Task: estimate the ML-r2SCAN result for SrCa₂AlO in P4/mmm, No. 123.
Answer: plasma frequency 2.6 eV

Q: What does ML-r2SCAN give for Zr₃Se in I4̄, No. 82?
A: The plasma frequency is 1.5 eV.

Q: What does ML-r2SCAN give for Na₃In₂ in I2₁3, No. 199?
A: The plasma frequency is 2.5 eV.

Task: estimate the ML-r2SCAN result for YSc₆Ga₃Ir₅Pd₉ in P4mm, No. 99.
Answer: plasma frequency 3.7 eV